1. a-Ti₃₃As₁₂Sb₁₈Te₃₇ (at.%): ML-r2SCAN+rVV10 (remark: a learned potential made the glass) density (d) 5.49 g/cm^3
2. a-Al₀.₅₅Si₀.₄₅O₀.₁₇N₁.₀₄: ML-r2SCAN+rVV10 (remark: a learned potential made the glass) density (d) 3.09 g/cm^3
3. amorphous Co₇₁Ta₄B₂₅ alloy (at.%): ML-DFT (r2SCAN) (remark: a learned potential made the glass) density (d) 8.91 g/cm^3
4. a-La₂₉Ge₁₄Se₅₇ (at.%): ML-r2SCAN+rVV10 (remark: a learned potential made the glass) density (d) 5.57 g/cm^3
5. a-Y₂O₃–Ta₂O₅–SiO₂ (40.7 mol% Y₂O₃, 36.3 mol% Ta₂O₅, 23 mol% SiO₂): ML-r2SCAN+rVV10 (remark: a learned potential made the glass) density (d) 6.28 g/cm^3
6. a-Al₂O₃–BaO–SiO₂ (24.2 mol% Al₂O₃, 46 mol% BaO, 29.8 mol% SiO₂): ML-r2SCAN+rVV10 (remark: a learned potential made the glass) density (d) 3.94 g/cm^3
7. amorphous Co80Al20 oxide: ML-r2SCAN+rVV10 (remark: a learned potential made the glass) density (d) 5.09 g/cm^3
8. a-Al₀.₇₃Si₀.₂₇O₀.₉N₀.₄₉: ML-r2SCAN+rVV10 (remark: a learned potential made the glass) density (d) 3.04 g/cm^3
9. amorphous Si53La47 oxynitride with 60% N: ML-r2SCAN+rVV10 (remark: a learned potential made the glass) density (d) 4.92 g/cm^3
10. a-Ge₂₈Te₅₇Se₁₅ (at.%): ML-r2SCAN+rVV10 (remark: a learned potential made the glass) density (d) 5.17 g/cm^3
11. amorphous Zn38Hf25In19Sb18 oxide: ML-r2SCAN+rVV10 (remark: a learned potential made the glass) density (d) 7.08 g/cm^3
12. a-Se₅₀Ge₂₅As₂₅: ML-r2SCAN+rVV10 (remark: a learned potential made the glass) density (d) 4.43 g/cm^3